At the ML-r2SCAN+rVV10 with HSE06 band edges level, Ga(010) bonded to MgTiO3(0001) shows a ΦBn of 2.2 eV. According to ML-r2SCAN+rVV10 with HSE06 band edges, Au(111) bonded to LiF(001) has a ΦBn of 6.6 eV. At the ML-r2SCAN+rVV10 with HSE06 band edges level, Sr(111) bonded to CeO2(111) shows a ΦBn of 0.7 eV. According to ML-r2SCAN+rVV10 with HSE06 band edges, Pt(111) on Na2O(111) (antifluorite structure) has a ΦBn of 2.7 eV. According to ML-r2SCAN+rVV10 with HSE06 band edges, Nb(110) bonded to LaPO4(010) has a ΦBn of 2.8 eV. According to ML-r2SCAN+rVV10 with HSE06 band edges, Ru(0001) on SrF2(111) (fluorite structure) has a ΦBn of 3.5 eV. According to ML-r2SCAN+rVV10 with HSE06 band edges, Fe(110) bonded to CuAlO2(01−12) has a ΦBn of 1.7 eV. According to ML-r2SCAN+rVV10 with HSE06 band edges, Pt(111) bonded to LaAlO3(10−14) has a ΦBn of 2.4 eV. According to ML-r2SCAN+rVV10 with HSE06 band edges, Al(111) on BaSO4(100) (baryte structure) has a ΦBn of 2.6 eV. At the ML-r2SCAN+rVV10 with HSE06 band edges level, Ca(111) bonded to MgTiO3(0001) shows a ΦBn of 0.5 eV. According to ML-r2SCAN+rVV10 with HSE06 band edges, CuAu(101) bonded to LiTaO3(10−10) has a ΦBn of 1.7 eV. At the ML-r2SCAN+rVV10 with HSE06 band edges level, Tl(0001) on WO3(−101) (monoclinic tungsten trioxide structure) shows a ΦBn of 0.1 eV.